According to ML-DFT-r2SCAN, Al5C5V2 (space group #194) has a C_abs/V of a small sphere in water (400–700 nm) of 12 μm²/μm³.

At the ML-DFT-r2SCAN level, Ca3Mg2Al4 (space group C2/m) shows a C_abs/V of a small sphere in water (400–700 nm) of 18 μm²/μm³.

According to ML-DFT-r2SCAN, Mg2Pt2RhTiZn3 (space group #38) has a C_abs/V of a small sphere in water (400–700 nm) of 16 μm²/μm³.

According to ML-DFT-r2SCAN, HfNi4Pt2Si (space group #57) has a C_abs/V of a small sphere in water (400–700 nm) of 14 μm²/μm³.

According to ML-DFT-r2SCAN, N6Zr5 (space group #193) has a C_abs/V of a small sphere in water (400–700 nm) of 11 μm²/μm³.

According to ML-DFT-r2SCAN, La2Pt4RhSb3 (space group #115) has a C_abs/V of a small sphere in water (400–700 nm) of 17 μm²/μm³.

At the ML-DFT-r2SCAN level, MgOSc3 (space group #139) shows a C_abs/V of a small sphere in water (400–700 nm) of 23 μm²/μm³.

According to ML-DFT-r2SCAN, Hf3Sn2Y2 (space group #160) has a C_abs/V of a small sphere in water (400–700 nm) of 15 μm²/μm³.

At the ML-DFT-r2SCAN level, Al4Pd4Rh5 (space group #87) shows a C_abs/V of a small sphere in water (400–700 nm) of 16 μm²/μm³.

At the ML-r2SCAN+rVV10 level, SrLa4Te5 (space group C2/m) shows a C_abs/V of a small sphere in water (400–700 nm) of 15 μm²/μm³.

At the ML-DFT-r2SCAN level, MgPSc2 (space group #47) shows a C_abs/V of a small sphere in water (400–700 nm) of 20 μm²/μm³.

According to ML-DFT-r2SCAN, RhSe4Ti2 (space group #12) has a C_abs/V of a small sphere in water (400–700 nm) of 18 μm²/μm³.